Estimated by a model fitted to DFT

SiC (F-43m), Ni migration by the vacancy mechanism, 3C, on C's site, paired with a vacancy of C, charge +2 by ML-predicted DFT (r2SCAN) -> migration barrier 5.77 eV
ZrSiO4 (I41/amd), K on Zr's site next to a vacancy of O by ML-predicted hybrid DFT (HSE06) -> E_bind for K(Zr) (q = -3) + V(O) (q = +2) → (K(Zr)-V(O)) (q = -1) (positive if bound) 3.29 eV